Learned estimates of DFT results for known or invented materials:

Na2TeO4 (Pmc21), at 300 K by ML-DFT-r2SCAN -> cutoff frequency for 90% of the phonon heat transport 254 cm-1
tetragonal MgBa2Ge2OS6 (P-421m, #113), evaluated at temperature T = 300 K by ML-DFT-r2SCAN -> cutoff frequency for 90% of the phonon heat transport 91 cm-1